ML-r²SCAN gives tetragonal Mg$_{12}$CuIr$_{2}$Pd$_{9}$ in #123 a real part of the dielectric constant at a wavelength of 633 nm of -10.4.

ML-r²SCAN predicts that MgZn3As7 in P3m1 has a v$_{F}$,rms of 4.13 ×10⁵ m/s.